# Output of a DFT surrogate (not simulated directly)

ML-r2SCAN+rVV10 with HSE06 band edges gives the Fe$_3$Si(110) [Fm$\bar{3}$m]/Ga$_2$O$_3$(100) [C2/m] interface (remark: this method failed a lab check) a Φ$_{Bn}$ of 0.3 eV.

ML-r2SCAN+rVV10 with HSE06 band edges predicts that the Ru$_2$Si(001) [Pnma]/Ca$_3$WO$_6$(001) [P2$_1$/c] interface, coincidence cell 2 (remark: this method failed a lab check) has a Φ$_{Bn}$ of 0.9 eV.

ML-r2SCAN+rVV10 with HSE06 band edges gives the Pd(111) [Fm$\bar{3}$m]/KTbS$_2$(10$\bar{1}$4) [R$\bar{3}$m] interface (remark: this method failed a lab check; 4f levels left out) a Φ$_{Bn}$ of 1.2 eV.

ML-r2SCAN+rVV10 with HSE06 band edges predicts that the Ti$_2$AlN(0001) [P6$_3$/mmc]/Cu$_2$HgGeS$_4$(001) [I$\bar{4}$2m] interface (remark: this method failed a lab check) has a Φ$_{Bn}$ of 0.6 eV.

ML-r2SCAN+rVV10 with HSE06 band edges gives the LiPb(10$\bar{1}$1) [R$\bar{3}$m]/IrAs$_3$(110) [Im$\bar{3}$] interface (remark: this method failed a lab check) a Φ$_{Bn}$ of 1.0 eV.

ML-r2SCAN+rVV10 with HSE06 band edges gives the Ga(111) [Cmce]/SrZn$_2$P$_2$(0001) [P$\bar{3}$m1] interface (remark: this method failed a lab check) a Φ$_{Bn}$ of 0.8 eV.

ML-r2SCAN+rVV10 with HSE06 band edges predicts that the Au(111) [Fm$\bar{3}$m]/CuPN$_2$(100) [I$\bar{4}$2d] interface (remark: this method failed a lab check) has a Φ$_{Bn}$ of 2.3 eV.

ML-r2SCAN+rVV10 with HSE06 band edges predicts that the LiZn(100) [Fd$\bar{3}$m]/AlAs(110) [F$\bar{4}$3m] interface (remark: this method failed a lab check) has a Φ$_{Bn}$ of 0.8 eV.

ML-r2SCAN+rVV10 with HSE06 band edges predicts that the TaB$_2$(0001) [P6/mmm]/IrF$_3$(10$\bar{1}$4) [R$\bar{3}$c] interface (remark: this method failed a lab check) has a Φ$_{Bn}$ of 2.3 eV.

ML-r2SCAN+rVV10 with HSE06 band edges gives P63/mmc Mo2GaC(0001) on P21/c Pb2O3(100) (remark: this method failed a lab check) a Φ$_{Bn}$ of 0.5 eV.

ML-r2SCAN+rVV10 with HSE06 band edges gives the Co$_2$FeAl(100) [Fm$\bar{3}$m]/ZnTiO$_3$(10$\bar{1}$4) [R$\bar{3}$] interface (remark: this method failed a lab check) a Φ$_{Bn}$ of 1.1 eV.

ML-r2SCAN+rVV10 with HSE06 band edges gives Pm-3m PrHg(100) on P-62m SrAs(10-10) (remark: this method failed a lab check; 4f levels left out) a Φ$_{Bn}$ of -0.2 eV.

ML-r2SCAN+rVV10 with HSE06 band edges gives P-3m1 PtTe2(0001) on I41/amd In2S3(001) (remark: this method failed a lab check) a Φ$_{Bn}$ of 0.3 eV.

ML-r2SCAN+rVV10 with HSE06 band edges predicts that the YSi$_2$(10$\bar{1}$0) [P6/mmm]/HfZrO$_4$(001) [P$\bar{1}$] [baddeleyite (001)] interface (remark: this method failed a lab check) has a Φ$_{Bn}$ of 1.2 eV.

ML-r2SCAN+rVV10 with HSE06 band edges predicts that Pm-3m TbHg(111) on Fd-3m N(111) (remark: this method failed a lab check; 4f levels left out) has a Φ$_{Bn}$ of 2.8 eV.

ML-r2SCAN+rVV10 with HSE06 band edges predicts that Fm-3m Pb(100) on P21/m HfSe3(001) (remark: this method failed a lab check) has a Φ$_{Bn}$ of 0.3 eV.

ML-r2SCAN+rVV10 with HSE06 band edges predicts that the SrMg(110) [Pm$\bar{3}$m]/NaMgF$_3$(101) [Pnma] interface (remark: this method failed a lab check) has a Φ$_{Bn}$ of 1.8 eV.

ML-r2SCAN+rVV10 with HSE06 band edges predicts that the WC(10$\bar{1}$1) [P$\bar{6}$m2]/BeS(100) [F$\bar{4}$3m] interface (remark: this method failed a lab check) has a Φ$_{Bn}$ of 1.7 eV.

ML-r2SCAN+rVV10 with HSE06 band edges predicts that the AuZn(100) [Pm$\bar{3}$m]/TlI(010) [Cmcm] interface (remark: this method failed a lab check) has a Φ$_{Bn}$ of 0.7 eV.

ML-r2SCAN+rVV10 with HSE06 band edges predicts that the TmMg(100) [Pm$\bar{3}$m]/Y$_2$SiO$_5$(20$\bar{1}$) [C2/c] interface (remark: this method failed a lab check; 4f levels left out) has a Φ$_{Bn}$ of 1.2 eV.

ML-r2SCAN+rVV10 with HSE06 band edges predicts that the WSi$_2$(101) [I4/mmm]/GaF$_3$(0001) [R$\bar{3}$c] interface (remark: this method failed a lab check) has a Φ$_{Bn}$ of 1.8 eV.

ML-r2SCAN+rVV10 with HSE06 band edges predicts that the TiGe$_2$(010) [Fddd]/CaMg$_2$Sb$_2$(0001) [P$\bar{3}$m1] interface, coincidence cell 2 (remark: this method failed a lab check) has a Φ$_{Bn}$ of 0.8 eV.

ML-r2SCAN+rVV10 with HSE06 band edges gives the NbSe$_2$(0001) [P6$_3$/mmc]/SrAs(10$\bar{1}$0) [P$\bar{6}$2m] interface (remark: this method failed a lab check) a Φ$_{Bn}$ of 0.2 eV.

ML-r2SCAN+rVV10 with HSE06 band edges gives Pm-3m Ti3InN(110) on Pnna SnWO4(010) (remark: this method failed a lab check) a Φ$_{Bn}$ of 0.1 eV.

ML-r2SCAN+rVV10 with HSE06 band edges predicts that the Nd(0001) [P6$_3$/mmc]/AlN(10$\bar{1}$0) [P6$_3$mc] interface (remark: this method failed a lab check; 4f levels left out) has a Φ$_{Bn}$ of 2.4 eV.

ML-r2SCAN+rVV10 with HSE06 band edges gives the Nb$_2$Se$_3$(10$\bar{1}$) [P2$_1$/m]/CsCl(110) [Pm$\bar{3}$m] interface (remark: this method failed a lab check) a Φ$_{Bn}$ of 4.0 eV.

ML-r2SCAN+rVV10 with HSE06 band edges gives the HoRh(110) [Pm$\bar{3}$m]/SiO$_2$(101) [I$\bar{4}$2d] interface (remark: this method failed a lab check; 4f levels left out) a Φ$_{Bn}$ of 2.5 eV.

ML-r2SCAN+rVV10 with HSE06 band edges gives the Nb(100) [Im$\bar{3}$m]/Ba$_3$In$_2$O$_6$(001) [I4/mmm] interface (remark: this method failed a lab check) a Φ$_{Bn}$ of -0.4 eV.

ML-r2SCAN+rVV10 with HSE06 band edges gives the Hf(0001) [P6$_3$/mmc]/BeSiN$_2$(100) [Pna2$_1$] interface (remark: this method failed a lab check) a Φ$_{Bn}$ of 3.0 eV.

ML-r2SCAN+rVV10 with HSE06 band edges predicts that the ScAl$_3$(100) [Pm$\bar{3}$m]/AlAs(100) [F$\bar{4}$3m] interface, coincidence cell 2 (remark: this method failed a lab check) has a Φ$_{Bn}$ of 1.0 eV.

ML-r2SCAN+rVV10 with HSE06 band edges gives the Ta$_2$Se$_3$(10$\bar{1}$) [P2$_1$/m]/AgYSe$_2$(100) [P$\bar{4}$2$_1$m] interface (remark: this method failed a lab check) a Φ$_{Bn}$ of 0.6 eV.

ML-r2SCAN+rVV10 with HSE06 band edges predicts that P-3m1 PtTe2(0001) on I-42d AgInS2(103) (remark: this method failed a lab check) has a Φ$_{Bn}$ of 0.4 eV.